Compound; Space group; Functional; Resistivity times mean free path [×10⁻¹⁶ Ω m²]
Pd2CoSi (palladium cobalt silicide); Fm-3m; ML-r2SCAN; 13.0
Zr14MnAl3Fe7RuRh7; P3m1; ML-r2SCAN; 32.2
Ti3V3MgN8; R-3m; ML-r2SCAN; 25.2
ScGa7 intermetallic; Fm-3m; ML-r2SCAN; 8.7
Sc6Rh5Ga; I4/m; ML-r2SCAN; 17.6
PtPd15Bi4; P4/mmm; ML-r2SCAN; 29.8
TaNbGa2As2; P4mm; ML-r2SCAN; 21.6
Y2NbRu2 intermetallic; C2/c; ML-r2SCAN; 21.0